These calculated values have been blurred a little, so none is exact

zinc oxide, Ag_i diffusion, 1+ charge state
functional: approximate r²SCAN
migration barrier (within the (0 0 1) plane): 0.52 eV

BN [F-43m], Ga migration by the interstitial mechanism, zinc-blende, charge +1
functional: approximate r²SCAN
migration barrier (in all three dimensions): 4.98 eV

YF3 [Pnma], Ag migration by the interstitial mechanism, orthorhombic, charge 0, unpaired electrons: 1
functional: approximate HSE
migration barrier (along [0 1 0]): 0.53 eV

4H-silicon carbide [P63mc], P_i diffusion, 1- charge state
functional: approximate r²SCAN
migration barrier (within the (0 0 1) plane): 1.64 eV

polar orthorhombic hafnium oxide [Pca21], Hf-vacancy-assisted migration of Hf-site Al, 5- charge state
functional: approximate r²SCAN
remark: The guest and the vacancy have formal charges of one sign, so they may repel, and be kept together only by the definition
migration barrier (along [0 0 1]): 2.56 eV

tetragonal strontium titanate [I4/mcm], O-vacancy-assisted migration of O-site F, 3+ charge state
functional: approximate r²SCAN
remark: The guest and the vacancy have formal charges of one sign, so they may repel, and be kept together only by the definition
migration barrier (in all three dimensions): 0.34 eV

zinc-blende boron arsenide [F-43m], Cl_i diffusion, 1+ charge state
functional: approximate r²SCAN
migration barrier (in all three dimensions): 1.22 eV

hexagonal lanthanum oxide [P-3m1], Ga_i diffusion, 3+ charge state
functional: approximate r²SCAN
remark: The lowest form's or the saddle's largest moves, in the smaller cell and then in HSE06, add up to over 0.8 Å, so HSE06's value is less sure
migration barrier (within the (0 0 1) plane): 1.3 eV

α-quartz germanium dioxide [P3121], O-vacancy-assisted migration of O-site S, neutral charge state
functional: approximate r²SCAN
remark: The program warned of excitonic_instability at the lowest form or on the highest hop, so an electronic state may not be the lowest; At the highest saddle the closed shell isn't the lowest electronic state
migration barrier (along [0 0 1]): 3.5 eV

wurtzite beryllium oxide [P63mc], S_i diffusion, 2- charge state
functional: approximate r²SCAN
migration barrier (in all three dimensions): 3.59 eV